Machine-learning estimates, not calculations

surrogate r²SCAN+rVV10 gives P-6m2 NbN(10-10) on Pm-3m Na3OCl(100) (remark: this method failed a lab check: work of separation) a work of separation of 1.5 J/m². surrogate r²SCAN+rVV10 gives Fd-3m YRh2(111) on P63/mmc Ta4AlC3(0001) a work of separation of 3.8 J/m². surrogate r²SCAN+rVV10 gives Fm$\bar{3}$m Al (100) covered by Pmmn Cu$_3$Sn (001) a work of separation of 1.9 J/m². surrogate r²SCAN+rVV10 predicts that Pt(111) on TaN(11−20) (ε-TaN structure) (remark: this method has passed no lab check, and failed one on pairs that react) has a work of separation of 2.2 J/m². surrogate r²SCAN+rVV10 gives Pm$\bar{3}$m KTaO$_3$ (110) covered by Cmcm TaB (010) (remark: this method failed a lab check: work of separation) a work of separation of 2.5 J/m². surrogate r²SCAN+rVV10 predicts that P4$_2$/mnm MgSb$_2$O$_6$ (100) covered by I4/mmm Ca$_4$Sb$_2$O (001) has a work of separation of 1.2 J/m². surrogate r²SCAN+rVV10 gives R$\bar{3}$m PtCoO$_2$ (0001) covered by Fd$\bar{3}$m HfMo$_2$ (111) a work of separation of 7 J/m². surrogate r²SCAN+rVV10 gives P6/mmm YSi$_2$ (10$\bar{1}$1) covered by P$\bar{3}$m1 ZrTe$_2$ (0001) a work of separation of 0.5 J/m².